Learned estimates of DFT results for materials that may not exist.

Crystal	Symmetry	System	Method	Ionization energy [eV]
orthorhombic antiperovskite Ca3SiO	Pnma	(001) slab	ML-DFT (r2SCAN)	1.9